* (110)-oriented Hg3Fe2GeS8 surface [P-4, no. 81]: ML-r²SCAN valence band maximum below the vacuum level 6.00 eV
* (100)-oriented AgFe3S5 surface [P2_1, no. 4]: ML-r2SCAN+rVV10 valence band maximum below the vacuum level 6.07 eV
* BiGa2AlSe6 [C2/c], (20-1) surface: ML-r²SCAN valence band maximum below the vacuum level 5.85 eV
* Ba2SiS4 [Pnma], (121) surface: ML-r²SCAN valence band maximum below the vacuum level 5.32 eV
* (20-23)-oriented NaAlIn2Ga2O8 surface [P6_3/mmc, no. 194]: ML-r²SCAN valence band maximum below the vacuum level 5.88 eV
* (100)-oriented NH4LaCl4 surface [I4_1/a, no. 88]: ML-r2SCAN+rVV10 valence band maximum below the vacuum level 7.77 eV
* (010)-oriented OsPS surface [P2_1/c, no. 14]: ML-r²SCAN valence band maximum below the vacuum level 5.22 eV
* (010)-oriented Mg24Al15SbN32 surface [P1, no. 1]: ML-r²SCAN valence band maximum below the vacuum level 3.55 eV
* YRhW3O12 [R-3], (01-18) surface: ML-r²SCAN valence band maximum below the vacuum level 6.66 eV
* (110)-oriented K2SrF4 surface [Pbam, no. 55]: ML-r²SCAN valence band maximum below the vacuum level 6.30 eV
* Li2Sn2Ge2O7 [P-3], (0001) surface: ML-r²SCAN valence band maximum below the vacuum level 5.30 eV
* (100)-oriented double perovskite Sr2ZnTeO6 surface [I4/m, no. 87]: ML-r²SCAN valence band maximum below the vacuum level 6.28 eV